Compound & Space group & Case & Theory & Mean tensile surface stress (τ$_{11}$ + τ$_{22}$)/2 [N/m] \\
\hline
TiMn$_{6}$Nb$_{3}$Ru$_{2}$ & #156 & (0001) slab & ML-r²SCAN & 1.0 \\
Co$_{2}$CrAl & #225 & (110) slab & ML-r²SCAN & 0.4 \\
CaNi$_{2}$Si$_{2}$ & #139 & (103) slab & ML-r²SCAN & 0.0 \\
Hf6ZnAl & P4/mmm & (102) surface & ML-r²SCAN & 1.9 \\